Approximate values from a learned model for materials that may not exist.

[ML-r2SCAN] RhSb (Pnma, #62), interchange of one Rh atom and one Sb atom, charge: 0: ΔE for site exchange of a nearby atom pair = 4.19 eV
[ML-r²SCAN+rVV10 with HSE06 band edges] Fm-3m Cu(111)/P3_121 Te(10-10) interface (remark: this method failed a lab check): barrier height Φ_Bn = 0.19 eV
[ML-r2SCAN] AlOs on amorphous HfO2 (remark: a learned potential made the glass): W_sep (unrelaxed) = 2.61 J/m²
[ML-r²SCAN+rVV10] Zn(0001)–CoSi(001) interface (remark: this method failed a lab check): interfacial cleavage energy = 2.02 J/m²
[ML-r²SCAN+rVV10] Cmcm TiSi2(001) deposited on P4/nmm SrTiN2(001) (remark: this method failed a lab check): work of separation (WoS) = 1.14 J/m²
[ML-r²SCAN with HSE06's shift] amorphous Ni82W18 oxide (remark: a learned potential made the glass; this method failed a lab check): predicted Tauc-plot optical bandgap = 3.92 eV
[ML-r2SCAN] (001) La5IrIn surface (P4/mmm, #123): γ_surf = 0.74 J/m²
[ML-r²SCAN+rVV10] Y2Sn2O5S2 (I4/mmm), (001) surface: IP = 6.78 eV
[ML-r2SCAN] (11-21) Sc2Ga surface (P-62m, #189): r2SCAN-calculated hydrogen adsorption energy ΔE_H = -1.35 eV
[ML-r2SCAN] TmHo2O4I (P4/mmm, #123), at 300 K: lattice thermal conductivity κ_l in the absence of isotopic disorder = 6.5 W/mK
[ML-r2SCAN] Li6MgAl2 (R-3m, #166): ω_p = 5.01 eV
[ML-r²SCAN+rVV10 with HSE06 band edges] Fm-3m SrO(100)/I-43d Bi4Si3O12(110) interface: hole barrier from SrO into Bi4Si3O12 = 0.70 eV
[ML-r2SCAN] Ba4NpN5 (I4), (130) surface: γ_surf = 0.49 J/m²
[ML-HSE06] Zr3H2Cl4 (P3m1): predicted band-gap energy = 0.74 eV
[ML-r2SCAN] a-SiO2/a-HfO2 (oxide layer: 75% Th + 25% Ra) (remark: a learned potential made the glass; this method failed a lab check; the HfO2 is largely crystalline): Vth change = -0.646 V
[ML-r²SCAN+rVV10] ordered BeSe0.5S0.5 (Pna2_1, #33), neutral missing sulfur atom (VS), S-rich: energy of formation = 5.38 eV
[ML-DD-RSH-CAM] Ca4Nb2TeO12 (R3m), N on O's site (remark: further charges may be stable): transition level ε(+1/0) measured from the VBM = 2.33 eV
[ML-r²SCAN+U] Rh3NiO6 (Cmmm, #65): predicted band-gap energy = 0.00 eV
[ML-r²SCAN with HSE06 band edges] ErBi2Se4I (P4/mmm, #123), bismuth on the erbium site (BiEr), in the growth that favours it most (remark: further charges may be stable): defect formation energy with E_F halfway between the VBM and CBM = 0.01 eV
[ML-r²SCANh] Mg(N3)2 (Fddd): optical dielectric constant = 2.71
[ML-r²SCAN+U] Ta2Ni2WO10 (P-1, #2) (remark: without LO-TO splitting): highest phonon wavenumber at q = 0 (without LO–TO splitting) = 919 1/cm
[ML-r2SCAN] AlRuIrO6 (Ama2, #40): predicted band-gap energy = 0.00 eV
[ML-r2SCAN] (101) EuUS2 surface (P-4m2, #115): γ_surf = 0.89 J/m²
[ML-r2SCAN] SrCaHfTiO6 (F-43m, #216): formation enthalpy = -3.50 eV/atom